Within ML-r²SCAN, La2Pd4Zn3Mg [C2/c] is found to have a reflectance (650 nm) of 63.3 %.

Co2InGa [R3m, rhombohedral] was studied in ML-r²SCAN, where its reflectance (650 nm) equals 53.9 %.

TaNbNi12O4 [Cmmm, orthorhombic] was studied in ML-r²SCAN, where its reflectance (650 nm) equals 56.5 %.

Zr2GeAsS2 [P-4m2] was studied in ML-r²SCAN, where its reflectance (650 nm) equals 43.0 %.

Ca2Pt4Ga3Ge [P-4m2] was studied in ML-r²SCAN, where its reflectance (650 nm) equals 68.4 %.

In2AuGa3 [Fmmm, orthorhombic] was studied in ML-r²SCAN, where its reflectance (650 nm) equals 81.3 %.

Hf2IrTe2 [P-3m1, trigonal] was studied in ML-r²SCAN, where its reflectance (650 nm) equals 33.5 %.

ZrTi6Sn6 [P6/mmm, hexagonal] was studied in ML-r²SCAN, where its reflectance (650 nm) equals 50.6 %.

Within ML-r²SCAN, BaCa2Pd9 [R-3m, rhombohedral] is found to have a reflectance (650 nm) of 59.1 %.

SiSr6Ag4 [P-6m2, hexagonal] was studied in ML-r²SCAN, where its reflectance (650 nm) equals 58.4 %.

Within ML-r2SCAN+rVV10, Sr10La5Te12C3 [I4/m] is found to have a reflectance (650 nm) of 25.1 %.

Within ML-r²SCAN, Ca2Mg8In4GaSn2 [Pmmm] is found to have a reflectance (650 nm) of 68.9 %.